Machine-learning estimates, not calculations

A complex of Al substituting for Hf and As substituting for Hf in polar orthorhombic HfO2 (#29) was studied in ML-estimated HSE, where its pairing energy (neutral pair from neutral constituents, positive = bound) equals 3.18 eV.
A complex of N substituting for Ge and S substituting for Ge in zincblende SiGe (compositionally ordered alloy) was studied in ML-HSE, where its pairing energy (neutral pair from neutral constituents, positive = bound) equals 1.16 eV.
Within ML-predicted HSE, F on O's site next to interstitial Cr in α-quartz SiO2 (P3221) is found to have a pairing energy ((F_O-Cr_i)^• formed from F_O^• + Cr_i^×, positive = bound) of 1.64 eV.
Within ML-predicted HSE, a complex of Be at an interstitial site and H at an interstitial site in tetragonal SrTiO3 is found to have a pairing energy ((Be_i-H_i)^••• formed from Be_i^•• + H_i^•, positive = bound) of -0.03 eV.